Machine-learning estimates, not calculations

formula  space group  case  method  result
Al2O3  -  Cd_Al-V_Al pair in the -4 charge state, θ-phase  ML-estimated r2SCAN  migration barrier 2.44 eV
monoclinic HfO2  P21/c  interstitial Co next to interstitial Li  estimated HSE06  binding energy of the pair in charge state +2 -0.07 eV
wurtzite GaN  -  substitutional niobium on the gallium sublattice paired with a vacant nitrogen site  ML-HSE06  E_B (neutral) 1.87 eV
4H-SiC  -  extra Be atom between lattice sites next to a single Bi atom replacing Si  estimated HSE06  binding energy of the +3 complex -0.87 eV